Output of a DFT surrogate (not calculations):

formula  method  remark  total dielectric constant (electronic + ionic)
amorphous Si–N–H (62 at.% Si, 14 at.% N and 24 at.% H, mass density 2.117 g cm⁻³)  ML-r²SCAN  a learned potential made the glass  11.6
amorphous Si60Al29B11 oxynitride with 48% N  ML-r²SCAN  a learned potential made the glass  7.06
amorphous Hf0.45Ti0.4Ba0.15O1.85  ML-r²SCAN  a learned potential made the glass  19.8
amorphous Sr0.41La0.34Al0.25O1.295  ML-r²SCAN  a learned potential made the glass  16.6
amorphous Sr47Nb32Hf21 oxide  ML-r²SCAN  a learned potential made the glass  15.4
amorphous Si0.42Y0.41B0.17OxNy (N/(N+O) = 0.58)  ML-r²SCAN  a learned potential made the glass  13.2
amorphous Al0.56Si0.31P0.13O1.785  ML-r²SCAN  a learned potential made the glass  5.72
amorphous Hf0.78Ti0.12La0.1O1.95  ML-r²SCAN  a learned potential made the glass  20.6
amorphous Ta0.51Ti0.26Hf0.23O2.255  ML-r²SCAN  a learned potential made the glass  20.5
amorphous Ti0.7Bi0.3O1.85  ML-r²SCAN  a learned potential made the glass  32.3
amorphous As42Sb14In10S34  ML-r²SCAN  a learned potential made the glass  20.0
amorphous Sn0.72Zn0.24Ga0.04O1.74  ML-r²SCAN  a learned potential made the glass  14.6
amorphous Al0.58Si0.42OxNy (N/(N+O) = 0.08)  ML-r²SCAN  a learned potential made the glass  6.74
amorphous In0.85Bi0.15O1.5  ML-r²SCAN  a learned potential made the glass  18.2
amorphous Nb0.57Si0.23Ge0.2O2.285  ML-r²SCAN  a learned potential made the glass  11.8
amorphous Hf0.62Ba0.38OxNy (N/(N+O) = 0.44)  ML-r²SCAN  a learned potential made the glass  17.7
amorphous Ge14As4S67Se15  ML-r²SCAN  a learned potential made the glass  5.72
amorphous Hf0.84Sr0.16O1.84  ML-r²SCAN  a learned potential made the glass  17.6
amorphous Hf0.73Zr0.21Si0.06O2  ML-r²SCAN  a learned potential made the glass  19.1
amorphous B0.71Si0.29 (mass density 2.172 g cm⁻³)  ML-r²SCAN  a learned potential made the glass  18.7
amorphous Te0.4Ge0.3Ga0.3  ML-r²SCAN  a learned potential made the glass  18.9
amorphous Al0.61Ta0.23Si0.08Zn0.08O1.73  ML-r²SCAN  a learned potential made the glass  10.4
amorphous 68ZnO-32SiO2 (mol%)  ML-r²SCAN  a learned potential made the glass  9.2
amorphous Mg0.78Ta0.22O1.33  ML-r²SCAN  a learned potential made the glass  13.3
amorphous In0.57Nb0.32Si0.11O1.875  ML-r²SCAN  a learned potential made the glass  16.8
amorphous B0.74W0.26O1.89  ML-r²SCAN  a learned potential made the glass  5.67
amorphous Ni64Ba20Si9Nb7 oxide  ML-r²SCAN  a learned potential made the glass  12.6
amorphous As55Se45  ML-r²SCAN  a learned potential made the glass  11.9
amorphous Ag53Se41Sn6  ML-r²SCAN  a learned potential made the glass  20.8
amorphous Co54Zr24Ca22 oxide  ML-r²SCAN  a learned potential made the glass  16.2
amorphous Al54Mo46 oxynitride with 79% N  ML-r²SCAN  a learned potential made the glass  17.5
amorphous P67Nb33 oxide  ML-r²SCAN  a learned potential made the glass  10.5